Estimates, from a fitted model

For each compound: ML-estimated volume per atom [Å³]; ML-estimated melting point [K]; ML-estimated bulk modulus [GPa]; ML-estimated highest phonon frequency [cm⁻¹]; ML-estimated enthalpy of formation [eV/atom]
Sr3MgRu2O9 = 12.52, 1800, 132, 766, -2.3
Ag4BrC4LiO5 = 15.06, 790, 32.6, 1706, -0.72
Ge0.51Ru0.49O2 = 10.02, 1500, 237, 807, -1.5
GeLuPd3 = 16.53, 1500, 138, 247, -0.9
MgCuAs2O7 = 11.96, 1300, 71, 1006, -1.7
praseodymium nickel bromide (Pr8Ni4Br7) (space group C2/m) = 27.0, 1200, 39.4, 205, -1.3
K2Cr5IO9 = 13.00, 1900, 115, 682, -2.2
AlSbSr2Te5 = 33.0, 1100, 32.7, 311, -1.0
strontium europium copper oxide (SrEu2Cu2O6) (space group C2/c) = 12.88, 1700, 123, 587, -2.5
AgGeO4Sc = 13.15, 1400, 112, 836, -2.3
La5AlIr2O11 = 14.62, 2200, 145, 783, -3.1
BiBr4NaO12 = 15.45, 620, 29.2, 858, -0.33
Li0.75Co0.25SiB6 = 9.15, 2000, 149, 1040, -0.20
Mg3H26C8 = 9.71, 330, 15.1, 3040, -0.18
C6I0.9Br0.1Tl4 = 20.5, 1100, 43.3, 1325, 0.37
AlH2O2 = 7.18, 1100, 90, 2721, -2.0
yttrium titanium copper oxide (Y2TiCuO6) = 11.66, 2100, 154, 721, -3.1
Ba2MgAs4H6O16 = 11.84, 1000, 50, 1946, -1.9
LaH5C4SN2O7 = 10.66, 670, 32.9, 2901, -1.2
SrBi2Ag2 intermetallic = 27.4, 990, 48.7, 133, -0.40
ruthenium manganese fluoride (RuMnF6) = 13.66, 810, 17.1, 596, -2.3
BaBiCuDyO5 = 14.48, 1600, 91, 647, -2.3
europium lanthanum oxide (EuLaO3) = 15.61, 2500, 127, 541, -3.6
Li2TlV intermetallic = 17.50, 920, 45.5, 384, -0.06
TmP = 21.8, 2900, 99, 238, -1.7
tantalum manganese selenide (Ta2Mn2Se7) = 22.1, 1400, 42.5, 260, -0.9
BrFeS = 22.1, 910, 21.6, 428, -0.63
C2Cu3F3LiO7 = 11.16, 790, 47.1, 1720, -1.5
cobalt indium oxide (Co2InO4) = 10.79, 2000, 204, 661, -1.5
Br3F16LaO = 16.58, 380, 13.2, 762, -1.6
As3H5NO10Sm = 11.72, 750, 41.6, 2151, -1.5
MoP8Pd = 15.56, 1300, 142, 505, -0.36